Machine-learning estimates, not calculations

YP(100) (Fm-3m) on Na(100) (Im-3m) was studied in ML-predicted r2SCAN+rVV10, where its ideal work of separation (W_sep) equals 0.66 J m⁻².
Within ML-predicted r2SCAN+rVV10, SrSn(001) (Cmcm) on MgAl2C2(10-11) (P-3m1) (remark: this method failed a lab check: work of separation) is found to have an ideal work of separation (W_sep) of 0.96 J m⁻².
Within ML-predicted r2SCAN+rVV10, TaSi2(0001) (P6_422) on VFeSb(100) (F-43m) (remark: this method failed a lab check: work of separation) is found to have an ideal work of separation (W_sep) of 3.15 J m⁻².
Within ML-predicted r2SCAN+rVV10, Mo2B(001) (I4/mcm) on La3TaO7(100) (Cmcm) (remark: this method failed a lab check: work of separation) is found to have an ideal work of separation (W_sep) of 1.1 J m⁻².
Pb(001) on Ta-ended TaN(10−12) (tungsten carbide structure) was studied in ML-predicted r2SCAN+rVV10 (remark: this method has passed no lab check, and failed one on pairs that react), where its separation work equals 2.32 J m⁻².
Fm-3m HfN(100) on P4/mbm Nb3Si2(100) was studied in ML-predicted r2SCAN+rVV10, where its ideal work of separation (W_sep) equals 2.53 J m⁻².
Pd3Sn(111) (Pm-3m) on In6WO12(0001) (R-3) was studied in ML-predicted r2SCAN+rVV10 (remark: this method failed a lab check: work of separation), where its ideal work of separation (W_sep) equals 0.92 J m⁻².
Ti2InN(0001) (P6_3/mmc) on KTaO3(110) (Pm-3m) was studied in ML-predicted r2SCAN+rVV10 (remark: this method failed a lab check: work of separation), where its ideal work of separation (W_sep) equals 2.43 J m⁻².
Na(110) on Ni2Si(101) (Co2Si structure) was studied in ML-predicted r2SCAN+rVV10 (remark: this method has passed no lab check, and failed one on pairs that react), where its separation work equals 1.59 J m⁻².
AuSn4(010) (Ccce) on ZrSiS(001) (P4/nmm) was studied in ML-predicted r2SCAN+rVV10, where its ideal work of separation (W_sep) equals 0.46 J m⁻².
Within ML-predicted r2SCAN+rVV10, Ti4O5(001) (I4/m) on HfO2(11-1) (P2_1/c) (remark: this method failed a lab check: work of separation) is found to have an ideal work of separation (W_sep) of 1.95 J m⁻².
Within ML-predicted r2SCAN+rVV10, MgB2(10-11) (P6/mmm) on BeO(11-20) (P6_3mc) (remark: this method failed a lab check: work of separation) is found to have an ideal work of separation (W_sep) of 0.64 J m⁻².
Within ML-predicted r2SCAN+rVV10, CuAu(101) (P4/mmm) on Cu3Al(100) (Pmmn) is found to have an ideal work of separation (W_sep) of 3.01 J m⁻².
SrN2O6(100) (Pa-3) on Na2HgO2(001) (I4/mmm) was studied in ML-predicted r2SCAN+rVV10, where its ideal work of separation (W_sep) equals 0.27 J m⁻².
WB(001) (I4_1/amd) on SnO2(100) (P4_2/mnm) was studied in ML-predicted r2SCAN+rVV10 (remark: this method failed a lab check: work of separation), where its ideal work of separation (W_sep) equals 2.07 J m⁻².
Within ML-predicted r2SCAN+rVV10, Fm-3m Ag(111) on Pm-3n V3Ge(111) is found to have an ideal work of separation (W_sep) of 2.51 J m⁻².
Within ML-predicted r2SCAN+rVV10, P-6m2 TaN(11-20) on P63/mmc Al5C3N(0001) (remark: this method failed a lab check: work of separation) is found to have an ideal work of separation (W_sep) of 2.69 J m⁻².
Within ML-predicted r2SCAN+rVV10, Au(100) (Fm-3m) on Rh(100) (Fm-3m) is found to have an ideal work of separation (W_sep) of 3.53 J m⁻².
ZrMo2(100) (Fd-3m) on TlAlF4(001) (P4/mmm) was studied in ML-predicted r2SCAN+rVV10 (remark: this method failed a lab check: work of separation), where its ideal work of separation (W_sep) equals 1.33 J m⁻².
Y5Ge3(0001) (P6_3/mcm) on Ta4AlC3(0001) (P6_3/mmc) was studied in ML-predicted r2SCAN+rVV10, where its ideal work of separation (W_sep) equals 3.41 J m⁻².
Within ML-predicted r2SCAN+rVV10, TaB2(0001) (P6/mmm) on LaZn(100) (Pm-3m) is found to have an ideal work of separation (W_sep) of 3.69 J m⁻².
PdSb2(111) (Pa-3) on SrPd2(111) (Fd-3m) was studied in ML-predicted r2SCAN+rVV10, where its ideal work of separation (W_sep) equals 2.45 J m⁻².
I-42d AgAlSe2(110) on P-3m1 MgAl2C2(10-11) was studied in ML-predicted r2SCAN+rVV10, where its ideal work of separation (W_sep) equals 0.67 J m⁻².
SrNbO3(100) (Pnma) on LaCuO3(01-12) (R-3c) was studied in ML-predicted r2SCAN+rVV10, where its ideal work of separation (W_sep) equals 5.55 J m⁻².